Surrogate-model predictions

the Pb (111)/MoN (10−11) (δ-MoN type) interface was studied in estimated r2SCAN+rVV10 (remark: this method has passed no lab check, and failed one on pairs that react), where its work of interfacial separation per unit area equals 1.65 J/m². the Pb (111)/In2O3 (0001) (corundum structure) interface was studied in estimated r2SCAN+rVV10 (remark: this method failed a lab check: a work of adhesion's change between two substrates), where its work of interfacial separation per unit area equals 0.96 J/m². Within estimated r2SCAN+rVV10, the WB2 (0001) [P6_3/mmc]/ZrAl3 (001) [I4/mmm] interface is found to have an interface separation energy of 4.56 J/m². Within estimated r2SCAN+rVV10, Ce(111) on MoSi2(001) (molybdenum disilicide structure) (remark: this method has passed no lab check, and failed one on pairs that react) is found to have a work of interfacial separation per unit area of 3.24 J/m². the Ni2Ge (001) [Pnma]/TmAu (100) [Pm-3m] interface was studied in estimated r2SCAN+rVV10, where its interface separation energy equals 3.64 J/m². Cmcm ScSi(010) on Pnma TiSi(110) was studied in estimated r2SCAN+rVV10, where its interface separation energy equals 2.11 J/m². the CoAl (110) [Pm-3m]/WC (11-20) [P-6m2] interface was studied in estimated r2SCAN+rVV10, where its interface separation energy equals 4.15 J/m². Within estimated r2SCAN+rVV10, Fd-3m Bi2Ir2O7(111) on Pm-3n Nb3Te(111) is found to have an interface separation energy of 3.89 J/m². the RuB2 (110) [Pmmn]/Ti6Ge5 (010) [Ibam] interface was studied in estimated r2SCAN+rVV10, where its interface separation energy equals 3.37 J/m². the Mo2N (001) [I4_1/amd]/La4O4Se3 (100) [Amm2] interface was studied in estimated r2SCAN+rVV10 (remark: this method failed a lab check: work of separation), where its interface separation energy equals 1.47 J/m². Pnnm Zr2Se(010) on P-3m1 TiTe2(0001) was studied in estimated r2SCAN+rVV10, where its interface separation energy equals 1.55 J/m². the TiTe2 (0001) [P-3m1]/YMg (110) [Pm-3m] interface was studied in estimated r2SCAN+rVV10, where its interface separation energy equals 1.62 J/m². Within estimated r2SCAN+rVV10, the Al (111) [Fm-3m]/CaSnF6 (11-20) [R-3] interface (remark: this method failed a lab check: work of separation) is found to have an interface separation energy of 1.59 J/m². the MgWO4 (11-1) [P2/c]/ZnF2 (101) [P4_2/mnm] interface was studied in estimated r2SCAN+rVV10, where its interface separation energy equals 0.7 J/m². Within estimated r2SCAN+rVV10, the AuZn (111) [Pm-3m]/TiAl3 (001) [I4/mmm] interface is found to have an interface separation energy of 2.94 J/m². Within estimated r2SCAN+rVV10, the IrO2 (100) [P4_2/mnm]/HfC (100) [Fm-3m] interface is found to have an interface separation energy of 2.48 J/m². the Ca (111)/Sc2Si2O7 (110) (thortveitite type) interface was studied in estimated r2SCAN+rVV10 (remark: this method failed a lab check: a work of adhesion's change between two substrates), where its work of interfacial separation per unit area equals 1.13 J/m². the KBr (110) [Fm-3m]/LaAlO3 (10-14) [R-3c] interface was studied in estimated r2SCAN+rVV10, where its interface separation energy equals 0.44 J/m². the Os (10-11) [P6_3/mmc]/B6O (01-12) [R-3m] interface was studied in estimated r2SCAN+rVV10 (remark: this method failed a lab check: work of separation), where its interface separation energy equals 4.14 J/m². Within estimated r2SCAN+rVV10, P-1 Bi4O7(010) on P63mc CdSe(11-20) is found to have an interface separation energy of 0.67 J/m². the YSi2 (10-11) [P6/mmm]/CaZrO3 (100) [Pnma] interface was studied in estimated r2SCAN+rVV10 (remark: this method failed a lab check: work of separation), where its interface separation energy equals 1.5 J/m². Within estimated r2SCAN+rVV10, the ScTe (10-10) [P6_3/mmc]/Re (10-10) [P6_3/mmc] interface is found to have an interface separation energy of 1.76 J/m². the PtAl (111) [P2_13]/SrGd2O4 (100) [Pnma] interface was studied in estimated r2SCAN+rVV10 (remark: this method failed a lab check: work of separation), where its interface separation energy equals 1.22 J/m². Within estimated r2SCAN+rVV10, the Ir (110) [Fm-3m]/InTe (111) [Fm-3m] interface is found to have an interface separation energy of 2.89 J/m². Within estimated r2SCAN+rVV10, the FeCo (110) [Pm-3m]/Ti (10-11) [P6_3/mmc] interface is found to have an interface separation energy of 5.08 J/m². the Nb2C (011) [Pnma]/Cu2ZnGeSe4 (001) [I-42m] interface was studied in estimated r2SCAN+rVV10 (remark: this method failed a lab check: work of separation), where its interface separation energy equals 1.91 J/m². Within estimated r2SCAN+rVV10, the Nb (110) [Im-3m]/BeTe (111)A [F-43m] interface (remark: this method failed a lab check: work of separation) is found to have an interface separation energy of 2.1 J/m². the Rb2PtCl6 (110) [Fm-3m]/Ga7Te10 (01-12) [R32] interface was studied in estimated r2SCAN+rVV10, where its interface separation energy equals 0.37 J/m². P63/mmc Ti(10-11) on Ia-3 Y2O3(110) was studied in estimated r2SCAN+rVV10 (remark: this method failed a lab check: work of separation), where its interface separation energy equals 2.36 J/m². Within estimated r2SCAN+rVV10, Im-3m Mo(110) on R-3 MgTiO3(01-12) (remark: this method failed a lab check: work of separation) is found to have an interface separation energy of 1.99 J/m². Within estimated r2SCAN+rVV10, P63mc AlN(11-20) on R-3c LaAlO3(10-14) is found to have an interface separation energy of 2.11 J/m². Within estimated r2SCAN+rVV10, the SrAg5 (0001) [P6/mmm]/BaAgSb (0001) [P6_3/mmc] interface (remark: this method failed a lab check: work of separation) is found to have an interface separation energy of 0.66 J/m².